# Approximate values from a learned model for materials that may not exist

[ML-r2SCAN] crystalline TaNi on amorphous HfO2 with 7 O/nm² between them (remark: a learned potential made the glass; this method failed a lab check): effective work function of the metal on the dielectric = 4.29 eV
[ML-RPBE] TiSiO4 [I41/a], (001) facet: energy of sulfur adsorption with the revised Perdew–Burke–Ernzerhof (RPBE) functional = 1.27 eV
[ML-HSE06] Mg3Te2S [R-3m]: predicted electronic band gap = 1.74 eV
[ML-r2SCAN] amorphous tin silicon zinc potassium oxide (Si/(Sn+Si+Zn+K) = 0.18, Zn/(Sn+Si+Zn+K) = 0.15, K/(Sn+Si+Zn+K) = 0.1) (remark: a learned potential made the glass): low-frequency dielectric constant = 11.5
[ML-r2SCAN+rVV10] a-AlZrHfNaON (18.2 at.% Al, 16.1 at.% Zr, 4.7 at.% Hf, 3.4 at.% Na, 31.7 at.% O and 25.9 at.% N) (remark: a learned potential made the glass): energy of formation ΔEf = -2.48 eV per atom
[ML-r2SCAN] Ca4CSi [R-3m], at 300 K: lattice thermal conductivity κ_pure of isotopically pure material = 5.3 W m-1 K-1
[ML-r2SCAN] MgRu2P [Fm-3m]: ΔHf = -0.45 eV per atom
[an ML model of a dielectric-dependent hybrid+SOC] BaTiO3/LaScO3 heterojunction, pseudomorphic on CaTiO3(001) (remark: this method failed a lab check): conduction band offset (LaScO3 relative to BaTiO3) = 2.81 eV
[ML-r2SCAN] Ra7H12F2 [P-6]: εs = 11.1
[ML-HSE06] Ca5Mg4Cd6As6P4 [P-1], (100) facet, from the bulk band edges: valence band maximum below the vacuum level = 4.32 eV
[ML-r2SCAN] Y7NbN8 [Fm-3m], (100) facet: E_surf = 1.11 J/m^2
[ML-r2SCAN with HSE06 band edges] BaAl4O7 [Pmn21], H in an interstitial position, in the growth that favours it most (remark: further charges may be stable): defect formation energy E^f for a mid-gap Fermi level = 0.70 eV